Surrogate-model predictions

P63/mmc SrIn2P2(0001) on P-3m1 CaMg2Bi2(0001); ML-predicted r2SCAN+rVV10; ideal work of separation 1.1 J m-2
Ag (111) (Fm-3m) on a Cu3Al (021) (Pmmn) substrate; ML-predicted r2SCAN+rVV10; ideal work of separation 2.46 J m-2